Values estimated by a neural network (not simulated directly):

Calculations on a-Si20.8La15.1O64.2 with an ML model of a learned potential yield a density of 4.16 g/cm³.
Calculations on a-Ta14Zr11.5Hf5.6O69 with ML-r²SCAN with HSE06's shift (remark: a learned potential made the glass; this method failed a lab check) yield a predicted Tauc gap of 4.82 eV.
With ML-r²SCAN+rVV10 with HSE06 band edges, we obtain for single-layer PdSe2 contacted by RuO2(110) (remark: this method failed a lab check) an electron barrier of 1.33 eV.
With ML-r²SCAN+rVV10, we obtain for Na7AgPd4Cl24 (space group #26) a hole mass of 8.4 m_e.